Approximate values from a learned model for known or invented materials (not calculations).

Calculations on the interface of Hg₀.₁₂₅Cd₀.₈₇₅S₀.₁₂₅Te₀.₈₇₅ with Hg₀.₀₆₂₅Cd₀.₄₃₇₅Mg₀.₅Te, coherently strained to (001)-oriented InSb with ML-HSE06 + spin-orbit coupling (remark: this method failed a lab check) yield a CBM of Hg₀.₀₆₂₅Cd₀.₄₃₇₅Mg₀.₅Te relative to Hg₀.₁₂₅Cd₀.₈₇₅S₀.₁₂₅Te₀.₈₇₅ of 0.71 eV. With ML-HSE06 + spin-orbit coupling, we obtain for the interface of GaP₀.₂₅As₀.₇₅ with AlP₀.₄₃₇₅As₀.₅₆₂₅, coherently strained to (001)-oriented In₀.₀₆₂₅Ga₀.₉₃₇₅As (remark: this method failed a lab check) a CBM of AlAs₀.₅₆₂₅P₀.₄₃₇₅ relative to GaAs₀.₇₅P₀.₂₅ of -0.22 eV. Calculations on the interface of GaAs with Ga₀.₅Al₀.₅P, coherently strained to (001)-oriented GaP with ML-HSE06 + spin-orbit coupling (remark: this method failed a lab check) yield a CBM of Al₀.₅Ga₀.₅P relative to GaAs of -0.24 eV. With ML-HSE06 + spin-orbit coupling, we obtain for the interface of Ge₀.₇₈₁₂₅Si₀.₂₁₈₇₅ with Ge₀.₆₈₇₅Si₀.₃₁₂₅, coherently strained to (001)-oriented Si₀.₃₇₅Ge₀.₆₂₅ (remark: this method failed a lab check) a CBM of Si₀.₃₁₂₅Ge₀.₆₈₇₅ relative to Si₀.₂₁₈₇₅Ge₀.₇₈₁₂₅ of -0.06 eV. Calculations on Ge0.875Sn0.125/Si0.0625Ge0.84375Sn0.09375 on Si0.03125Ge0.96875(001) with ML-HSE06 + spin-orbit coupling (remark: this method failed a lab check) yield a CBM of Si₀.₀₆₂₅Ge₀.₈₄₃₇₅Sn₀.₀₉₃₇₅ relative to Ge₀.₈₇₅Sn₀.₁₂₅ of 0.08 eV. Calculations on the interface of Al₀.₀₆₂₅Ga₀.₉₃₇₅As₀.₅Sb₀.₅ with In₀.₃₇₅Al₀.₅₆₂₅Ga₀.₀₆₂₅As, coherently strained to (001)-oriented InP with ML-HSE06 + spin-orbit coupling (remark: this method failed a lab check) yield a CBM of In₀.₃₇₅Al₀.₅₆₂₅Ga₀.₀₆₂₅As relative to Al₀.₀₆₂₅Ga₀.₉₃₇₅As₀.₅Sb₀.₅ of 0.05 eV. With ML-HSE06 + spin-orbit coupling, we obtain for the interface of CdS₀.₄₃₇₅Se₀.₃₁₂₅Te₀.₂₅ with InSb, coherently strained to (001)-oriented In₀.₂₅Al₀.₇₅Sb (remark: this method failed a lab check) a CBM of InSb relative to CdS₀.₄₃₇₅Se₀.₃₁₂₅Te₀.₂₅ of 0.22 eV. Calculations on the interface of Al₀.₁₂₅Ga₀.₈₇₅As₀.₈₇₅P₀.₁₂₅ with Ga₀.₁₂₅Al₀.₈₇₅As, coherently strained to (001)-oriented In₀.₁₂₅Ga₀.₈₇₅As with ML-HSE06 + spin-orbit coupling (remark: this method failed a lab check) yield a CBM of Al₀.₈₇₅Ga₀.₁₂₅As relative to Al₀.₁₂₅Ga₀.₈₇₅As₀.₈₇₅P₀.₁₂₅ of 0.09 eV. With ML-HSE06 + spin-orbit coupling, we obtain for the interface of In₀.₅₆₂₅Al₀.₄₃₇₅As₀.₉₃₇₅Sb₀.₀₆₂₅ with GaSb₀.₂₅As₀.₇₅, coherently strained to (001)-oriented InP (remark: this method failed a lab check) a CBM of GaAs₀.₇₅Sb₀.₂₅ relative to In₀.₅₆₂₅Al₀.₄₃₇₅As₀.₉₃₇₅Sb₀.₀₆₂₅ of -0.13 eV. Calculations on CdTe/Cd0.625Mg0.375Te on Al0.1875Ga0.8125Sb(001) with ML-HSE06 + spin-orbit coupling (remark: this method failed a lab check) yield a CBM of Cd₀.₆₂₅Mg₀.₃₇₅Te relative to CdTe of 0.35 eV. With ML-HSE06 + spin-orbit coupling, we obtain for the interface of AlSb₀.₁₂₅P₀.₈₇₅ with Al₀.₈₇₅In₀.₁₂₅As, coherently strained to (001)-oriented Ge₀.₉₀₆₂₅Sn₀.₀₉₃₇₅ (remark: this method failed a lab check) a CBM of In₀.₁₂₅Al₀.₈₇₅As relative to AlP₀.₈₇₅Sb₀.₁₂₅ of 0.47 eV. With ML-HSE06 + spin-orbit coupling, we obtain for the interface of GaAs with In₀.₂₅Al₀.₆₂₅Ga₀.₁₂₅P, coherently strained to (001)-oriented In₀.₂₅Ga₀.₇₅As (remark: this method failed a lab check) a CBM of In₀.₂₅Al₀.₆₂₅Ga₀.₁₂₅P relative to GaAs of 0.10 eV. With ML-HSE06 + spin-orbit coupling, we obtain for In0.25Al0.125Ga0.625As/In0.0625Ga0.9375As on InP(001) (remark: this method failed a lab check) a CBM of In₀.₀₆₂₅Ga₀.₉₃₇₅As relative to In₀.₂₅Al₀.₁₂₅Ga₀.₆₂₅As of -0.04 eV. Calculations on the interface of Si with Ge₀.₀₃₁₂₅Si₀.₉₆₈₇₅, coherently strained to (001)-oriented Ge with ML-HSE06 + spin-orbit coupling (remark: this method failed a lab check) yield a CBM of Si₀.₉₆₈₇₅Ge₀.₀₃₁₂₅ relative to Si of 0.02 eV. With ML-HSE06 + spin-orbit coupling, we obtain for the interface of Ga₀.₈₇₅Al₀.₁₂₅As with MgS, coherently strained to (001)-oriented GaAs (remark: this method failed a lab check) a CBM of MgS relative to Al₀.₁₂₅Ga₀.₈₇₅As of 0.41 eV. With ML-HSE06 + spin-orbit coupling, we obtain for the interface of In₀.₇₅Al₀.₁₈₇₅Ga₀.₀₆₂₅As with ZnTe₀.₉₃₇₅Se₀.₀₆₂₅, coherently strained to (001)-oriented AlSb (remark: this method failed a lab check) a CBM of ZnSe₀.₀₆₂₅Te₀.₉₃₇₅ relative to In₀.₇₅Al₀.₁₈₇₅Ga₀.₀₆₂₅As of 1.23 eV.